- amorphous Si44Al28Sr18Ti10 oxide: ML-r2SCAN (remark: a learned potential made the glass) predicted band gap (tail states included) 3.47 eV
- monoclinic Hf₂Ti₄Ge₃C₃ (No. 15), (100) facet: ML-r2SCAN work function 4.35 eV
- ZrNi/BAs (110): ML-r²SCAN with HSE06 band edges (remark: this method failed a lab check) n-SBH 1.37 eV
- Pt(111) on YAlO3(010) (orthorhombic perovskite structure): ML-r²SCAN+rVV10 with HSE06 band edges n-SBH 4.62 eV
- Ba2LaFe3O9 (P4/mmm), (112) surface: ML-r2SCAN work function 4.79 eV
- amorphous Sc oxide: ML-r2SCAN (remark: a learned potential made the glass) formation energy per atom (ΔEf) -3.42 eV/atom
- amorphous Si54Al39Y7 oxide: ML-r2SCAN (remark: a learned potential made the glass) predicted band gap (tail states included) 4.61 eV
- orthorhombic Sc₃AuGa (No. 63): ML-r2SCAN E_f -0.62 eV/atom
- triclinic MgZnGe₆Se₅S₃ (No. 2): ML-r²SCAN and r²SCAN+rVV10 static k value 17.5
- monoclinic Th₃IrAs₂ (No. 12), (021) facet: ML-r2SCAN work function 3.35 eV
- Hf2ZrSc9Tl3 (Pnma), (100) surface: ML-r²SCAN+rVV10 work function 3.39 eV
- tetragonal Zr₂TiPtN (No. 123): ML-r2SCAN intraband plasma frequency 3.62 eV
- monoclinic Cu₂MgSiTeSe₃ (No. 8), Pt_Si center, in the growth limit that most favours this defect: ML-r²SCAN with HSE06 band edges (remark: further charges may be stable) formation energy (EF = Eg/2) 2.56 eV
- monoclinic Ca₈RuAg₂ (No. 12): ML-r2SCAN intraband plasma frequency 2.46 eV
- crystalline AlMo in contact with a-ZrO₂, with 2 O/nm² at the interface: ML-r2SCAN (remark: a learned potential made the glass; this method failed a lab check) effective work function of the metal on the dielectric 3.84 eV
- orthorhombic Li₄Be₃Sb₁₂As₃ClO₃₈ (No. 31): ML-HSE06 with spin-orbit coupling where it matters, over all directions electron effective mass m* 0.53 m₀